ML-r²SCAN+rVV10 with HSE06 band edges gives the orthorhombic calcium scandate (100)/hexagonal gallium(II) sulfide (0001) interface a valence band offset (CaSc₂O₄ relative to GaS) of 0.6 eV.
ML-r²SCAN+rVV10 with HSE06 band edges gives the β-YSF(101̄0)/silver tellurate (011) (Fddd) interface a valence band offset (YSF relative to Ag₂TeO₄) of 0.3 eV.